ML estimates for real and hypothetical materials.

sodium aluminum sulfide (Na$_{6}$AlS$_{2}$) in No. 5 / ML-r2SCAN meta-GGA / modulus of rigidity: 6.3 GPa
lithium gallium germanide (LiGaGe) in No. 186 / ML-r2SCAN+rVV10 / modulus of rigidity: 50 GPa
Sc2ZnPd2S in Cmmm / ML-r2SCAN meta-GGA / modulus of rigidity: 38.4 GPa
CaLaAg$_{3}$ intermetallic in No. 63 / ML-r2SCAN meta-GGA / modulus of rigidity: 14.7 GPa
C$_{27}$H$_{24}$FeN$_{2}$ in No. 1 / ML-r2SCAN meta-GGA / modulus of rigidity: 5.0 GPa
Y$_{6}$V$_{3}$Te$_{3}$Se$_{5}$ in No. 129 / ML-r2SCAN+rVV10 / modulus of rigidity: 40.9 GPa
TiGa$_{8}$Ir$_{2}$Pt$_{3}$ intermetallic in No. 189 / ML-r2SCAN meta-GGA / modulus of rigidity: 49 GPa
La$_{2}$CoPtAl$_{4}$ intermetallic in No. 11 / ML-r2SCAN meta-GGA / modulus of rigidity: 39.6 GPa
Ca2GaCu3Pt3Rh3 in P4/mmm / ML-DFT (PBEsol) / modulus of rigidity: 53 GPa
samarium silver oxide (Sm$_{4}$AgO$_{7}$) in No. 12 / ML-r2SCAN meta-GGA / modulus of rigidity: 56 GPa
Ni2BiAs in P-6m2 / ML-r2SCAN+rVV10 / modulus of rigidity: 43.0 GPa
zirconium rhenium nitride (Zr$_{2}$Re$_{7}$N$_{14}$) in No. 63 / ML-r2SCAN meta-GGA / modulus of rigidity: 139 GPa
Ti7In6Cu3N3 in Pm-3m / ML-r2SCAN meta-GGA / modulus of rigidity: 69 GPa
Hf$_{8}$V$_{4}$C$_{6}$F$_{3}$ in No. 147 / ML-r2SCAN meta-GGA / modulus of rigidity: 112 GPa
Mn$_{2}$AlO$_{2}$N in No. 9 / ML-r2SCAN meta-GGA / modulus of rigidity: 46.8 GPa
calcium indium niobium oxide (Ca$_{4}$InNbO$_{8}$) in No. 2 / ML-r2SCAN+U / modulus of rigidity: 65 GPa